Q: What does ML-HSE give for MnTeSe4 [P2/m]?
A: The predicted bandgap energy is 0.0 eV.

Task: estimate the ML-HSE result for ZrTi2O5 [Cmcm, No. 63].
Answer: predicted bandgap energy 2.0 eV

Q: What does ML-HSE give for B6O3N4 [Fdd2, No. 43]?
A: The predicted bandgap energy is 5.7 eV.

Task: estimate the ML-HSE result for Sc2V4O13 [C2/m].
Answer: predicted bandgap energy 3.7 eV